Approximate values: calculated results with some random noise added.

Using approximate r2SCAN+rVV10 with HSE06 band edges, we find that the barrier height for holes going from the film to the substrate for an orthorhombic BaTiO3(100)/cubic CaSe(100) heterostructure is about -2.49 eV.
For a V3B2/Ga2AsP(001) stack (remark: this method failed its lab check), approximate r2SCAN with HSE06 band edges gives the n-type SBH as 1.0 eV.
Result for PtSe2 on Mo0.25W0.75S2 (remark: this method failed a lab check: barrier for holes), approximate r2SCAN+rVV10 with HSE06 band edges level, barrier height for holes going from the bottom layer to the top layer: 0.24 eV.
Property: work of separation (WoS); system: cubic PbSe(100)/trigonal SrMg2N2(0001); approximate r2SCAN+rVV10 value: about 0.82 J/m^2.
Approximate r²SCAN puts the energy of an interstitial at the interface relative to the main interface site for Br as an interstitial at the interface of Si0.75Ge0.25 on Si(001) (1.69×10¹⁴ per cm²) (remark: the alloy is an ordered stand-in) at about 0.04 eV.
Approximate HSE puts the metastable E_CBM - E(2+/+) for Hf on Al's site next to a vacancy of La in rhombohedral LaAlO3 (R-3c) (remark: the host may rearrange around Hf_Al–v_La(+2); a lower state of Hf_Al–v_La(+2) may be missing) at 5.09 eV.
The predicted segregation energy relative to the bulk for P for Si in the film (site 2, with 1 Ti, 2 Ge and 2 Si as neighbours) at a contact of amorphous Ti0.50(Si,Ge)0.50 on Si0.5Ge0.5, sample 15, using approximate r2SCAN (VASP, relaxed), is -0.62 eV.
Method: approximate HSE; property: migration energy barrier along the [1 0 0] direction; structure: vacancy-assisted diffusion of substitutional La on Ti sites in titanium dioxide (I4_1/amd, anatase, 5- charge state); value: 2.92 eV.
Approximate r²SCAN puts the binding energy ((O_N-H_i) (q = 0) from O_N (q = +1) + H_i (q = -1), isolated defects minus complex) for a defect pair of an O-for-N substitution and an interstitial H atom in c-boron nitride at about 2.69 eV.
For a system consisting of a defect pair of a B-for-Si substitution and a C-for-N substitution in beta-silicon nitride, the approximate HSE E(2+/+) - E_VBM is about 0.24 eV.
